Machine-learning estimates, not calculations

aluminum nitride (AlN), nearest-neighbor Si_Al–Ni_i pair by ML-estimated hybrid DFT (HSE06) (remark: shallow levels aren't counted) -> triple donor level (2+/3+) above Ev 0.44 eV
indium phosphide (InP), nearest-neighbor Al_In–O_P pair by ML-estimated hybrid DFT (HSE06) (remark: shallow levels aren't counted) -> acceptor ionization energy (1−/0) 1.3 eV
alpha-alumina, nearest-neighbor Na_Al–V_O pair by ML-estimated hybrid DFT (HSE06) (remark: shallow levels aren't counted) -> donor level (0/1+) above Ev 0.74 eV
silicon (Si), nearest-neighbor Cu_i–K_i pair by ML-estimated hybrid DFT (HSE06) (remark: shallow levels aren't counted) -> donor level (0/1+) above Ev 1 eV
monoclinic gallium oxide, nearest-neighbor Ag_Ga–V_Ga pair by ML-predicted hybrid DFT (HSE06) (remark: shallow levels aren't counted) -> transition level (4−/3−) above Ev 2.66 eV
monoclinic ZrO2 in P21/c, Al on Zr's site next to Si on Zr's site by surrogate hybrid DFT (HSE06) (remark: shallow levels aren't counted) -> donor level (0/1+) above Ev 0.78 eV
wurtzite GaN in P63mc, F on N's site next to interstitial Li by estimated hybrid DFT (HSE06) (remark: shallow levels aren't counted) -> transition level (1+/3+) above Ev 1.96 eV
monoclinic hafnium oxide in P2_1/c, nearest-neighbor Hf_i–O_i pair by estimated hybrid DFT (HSE06) (remark: shallow levels aren't counted) -> double donor level (1+/2+) above Ev 4.03 eV
fluorite ceria, silver dopant on a cerium site next to a carbon dopant on an oxygen site by estimated hybrid DFT (HSE06) (remark: shallow levels aren't counted) -> transition level (4−/3−) above Ev 3.2 eV
bixbyite indium oxide, nearest-neighbor F_O–P_In pair by ML-hybrid DFT (HSE06) (remark: shallow levels aren't counted) -> transition level (1+/3+) above Ev 2.2 eV
C in Fd-3m, S on C's site next to interstitial K by ML-hybrid DFT (HSE06) (remark: shallow levels aren't counted) -> triple donor level (2+/3+) above Ev 1 eV
α-quartz silica in P3_221, nearest-neighbor Mg_Si–Re_Si pair by estimated hybrid DFT (HSE06) (remark: shallow levels aren't counted) -> double acceptor level (2−/1−) above Ev 6.28 eV
2H-molybdenum disulfide in P6_3/mmc, nearest-neighbor Zn_Mo–Fe_i pair by ML-hybrid DFT (HSE06) (remark: shallow levels aren't counted) -> acceptor ionization energy (1−/0) 0.38 eV
4H-silicon carbide in P6_3mc, complex of a boron substitutional on carbon and a vanadium substitutional on carbon by ML-estimated hybrid DFT (HSE06) (remark: shallow levels aren't counted) -> acceptor ionization energy (1−/0) 2.38 eV
ZnTe in F-43m, W on Zn's site next to interstitial O by ML-hybrid DFT (HSE06) (remark: shallow levels aren't counted) -> donor level (0/1+) above Ev 0.89 eV
HZO (HfZrO4) in Pc, nearest-neighbor La_Hf–V_Hf pair, ordered alloy by ML-estimated hybrid DFT (HSE06) (remark: shallow levels aren't counted) -> donor level (0/1+) above Ev 0.79 eV
β-silicon nitride, nearest-neighbor P_Si–Cr_i pair by estimated hybrid DFT (HSE06) (remark: shallow levels aren't counted) -> double donor level (1+/2+) above Ev 2.28 eV
hafnon (hafnium silicate), nearest-neighbor Zn_Hf–N_i pair by ML-predicted hybrid DFT (HSE06) (remark: shallow levels aren't counted) -> double donor level (1+/2+) above Ev 0.26 eV
cubic scandium oxide in Ia-3, nearest-neighbor V_O–Li_i pair by ML-hybrid DFT (HSE06) (remark: shallow levels aren't counted) -> acceptor ionization energy (1−/0) 5.57 eV
IGZO (InGaZnO4) in P2/m, nearest-neighbor Na_Ga–Na_In pair, ordered alloy by surrogate hybrid DFT (HSE06) (remark: shallow levels aren't counted) -> acceptor ionization energy (1−/0) 0.97 eV
zinc-blende SiGe in F-43m, nearest-neighbor F_i–O_i pair, ordered alloy by estimated hybrid DFT (HSE06) (remark: shallow levels aren't counted) -> transition level (1−/1+) above Ev 0.39 eV
zinc-blende GaAs in F-43m, Zr on Ga's site next to a vacancy of Ga by ML-predicted hybrid DFT (HSE06) (remark: shallow levels aren't counted) -> acceptor ionization energy (1−/0) 0.2 eV
germanium (Ge), nearest-neighbor Bi_Ge–Fe_i pair by ML-predicted hybrid DFT (HSE06) (remark: shallow levels aren't counted) -> double donor level (1+/2+) above Ev 0.18 eV
hexagonal La2O3 in P-3m1, S on O's site next to interstitial Ni by surrogate hybrid DFT (HSE06) (remark: shallow levels aren't counted) -> double donor level (1+/2+) above Ev 2.37 eV